These calculated values have been blurred a little, so none is exact

Calculations on B on Al's site next to interstitial N in wurtzite AlN [P63mc] with approximate DFT-HSE06 yield a pair binding energy (positive if bound) for neutral defects of 2.03 eV.
Calculations on Zn on Si's site next to interstitial Li in diamond cubic Si [Fd-3m] with approximate DFT-HSE06 yield a pair binding energy (positive if bound) for neutral defects of 1.42 eV.
With approximate DFT-HSE06, we obtain for O on N's site next to O on N's site in wurtzite GaN [P63mc] a pair binding energy (positive if bound) for neutral defects of -0.2 eV.
With approximate DFT-HSE06, we obtain for Zr on Hf's site next to Zr on Hf's site in HfO2 [Pca21] a pair binding energy (positive if bound) for (Zr$_{Hf}$-Zr$_{Hf}$)$^{0}$ formed from Zr$_{Hf}^{0}$ + Zr$_{Hf}^{0}$ of 0.13 eV.